Approximate values from a learned model.

1. Sm3InS6 in Pnnn, Sm on In's site, in the growth that favours it most: ML-r2SCAN+rVV10 with HSE06 band edges (remark: further charges may be stable) formation energy with the Fermi level at midgap 0.50 eV
2. CaNi2Si in Pmmn: ML-r2SCAN meta-GGA bulk elastic modulus 83 GPa
3. cubic copper difluoride in Pa-3: ML-HSE06 hybrid DFT high-frequency dielectric constant 2.67
4. cubic PdZn2Pt6 in Fm-3m: ML-r2SCAN meta-GGA bulk elastic modulus 228 GPa
5. orthorhombic Cr3YPb2Sr2O8 in Pmna: ML-r2SCAN meta-GGA effective mass of electrons 0.70 m0
6. RuPt8Al2 in C2/m: ML-r2SCAN meta-GGA ΔEf -0.45 eV per atom
7. monolayer BiOCl on Mo(100): ML-r2SCAN+rVV10 with HSE06 band edges (remark: this method failed a lab check) ΦBn -0.57 eV
8. orthorhombic Ca3Cs3Mg(010) surface in Imm2: ML-r2SCAN meta-GGA work function Φ 2.06 eV
9. amorphous Si77La19Al4 oxynitride with 31% N: ML-r2SCAN meta-GGA (remark: a learned potential made the glass) estimated electronic band gap taking tail states into account 3.37 eV
10. Zn4O(VO4)2 in P21, (001) surface: ML-r2SCAN meta-GGA surface formation energy 0.70 J/m²
11. amorphous Zn1O0.61N0.26 on In2AsP: ML-r2SCAN with hybrid band edges (remark: a learned potential made the glass; this method failed a lab check) conduction-edge offset (Zn1O0.61N0.26 relative to In2AsP) 0.44 eV
12. cubic DyH2(111)/hexagonal WSe2(0001) interface: ML-r2SCAN+rVV10 (remark: this method failed a lab check) ideal work of separation 0.67 J/m²
13. Pm-3m FeNi3(110) on C2/c Y2SiO5(20-1), fit 3: ML-r2SCAN+rVV10 with HSE06 band edges (remark: this method failed a lab check) ΦBn 2.37 eV
14. 2L-SiBi: ML-r2SCAN+rVV10 (remark: this method failed a lab check) W_sep 0.315 J/m²
15. Y2MnRh3Ge4 in P-4m2: ML-r2SCAN meta-GGA estimated VBM–CBM gap 0.00 eV
16. Y2O3 in Ia-3, O migration by the vacancy mechanism, charge: -2, path: the easiest: ML-r2SCAN on a learned potential's paths Em 1.00 eV